Machine-learning estimates, not calculations

crystal	theory	remark	W_sep [J m⁻²]
P4/mmm NbIr (110)/R-3m Pt2Te3 (0001)	surrogate r²SCAN+rVV10	-	2.15
I4/mcm TlInSe2 (110)/F-43m YNiSb (110)	surrogate r²SCAN+rVV10	-	1.43
P6_3/m Nb3Se4 (10-10)/Fm-3m CsH (100)	surrogate r²SCAN+rVV10	this method failed a lab check: work of separation	1.02
I4_1/amd Sn (100)/Fm-3m CeO2 (111)	surrogate r²SCAN+rVV10	this method failed a lab check: work of separation	0.95
Pnma BaCl2 (100)/F-43m ScPtSb (100)	surrogate r²SCAN+rVV10	-	0.74
TiAl(101) on ZnTiO3(10−14) (ilmenite structure)	surrogate r²SCAN+rVV10	this method failed a lab check: a work of adhesion's change between two substrates	2.15
P6/mmm YB2 (11-20)/I4_1/amd TiO2 (112)	surrogate r²SCAN+rVV10	this method failed a lab check: work of separation	2.09
P6_3/mmc Ta2AlC (0001)/P6_3/mmc Ho (10-10)	surrogate r²SCAN+rVV10	-	3.64
Im-3m Ta (110)/P-1 Ca2V2O7 (101)	surrogate r²SCAN+rVV10	this method failed a lab check: work of separation	1.57
Fd-3m LaRh2 (100)/Fm-3m TbAs (100)	surrogate r²SCAN+rVV10	-	2.23
Fm-3m Co (100)/P6/mmm ScB2 (0001)	surrogate r²SCAN+rVV10	-	5.41
Fm-3m Co2FeAl (111)/Fd-3m NdMg2 (111)	surrogate r²SCAN+rVV10	-	3.11
I4/mcm CuAl2 (110)/Cmcm CrB (021)	surrogate r²SCAN+rVV10	-	4.65
R-3m PtCoO2 (01-12)/P4/mmm TaRu (101)	surrogate r²SCAN+rVV10	-	3.74
I-43d Cu15Si4 (110)/Fm-3m Rb2S (110)	surrogate r²SCAN+rVV10	this method failed a lab check: work of separation	0.92
Cmcm TaB (010)/I-42d CuInSe2 (110)	surrogate r²SCAN+rVV10	this method failed a lab check: work of separation	2.8
Cmcm SrSn (010)/P6/mmm NbAu2 (11-20)	surrogate r²SCAN+rVV10	-	1.78
P4/nmm ZrS (001)/P-43m Cu3TaS4 (110)	surrogate r²SCAN+rVV10	this method failed a lab check: work of separation	0.59
Im-3m Li (100)/Cmcm YSi (111)	surrogate r²SCAN+rVV10	-	1.33
R-3m MgB9N (0001)/P4/nmm BiOI (001)	surrogate r²SCAN+rVV10	-	0.36
R32 Ni3Se2(10-11) on I4/mmm Rb2HgO2(001)	surrogate r²SCAN+rVV10	this method failed a lab check: work of separation	0.32
Im-3m V (100)/Immm Na2PtO2 (011)	surrogate r²SCAN+rVV10	this method failed a lab check: work of separation	1.13
F-43m NbRuSb (100)/F-43m ZnTe (110)	surrogate r²SCAN+rVV10	-	1.03
Cmcm Nb2B3 (010)/P4_2/mnm RuO2 (110)	surrogate r²SCAN+rVV10	-	4.51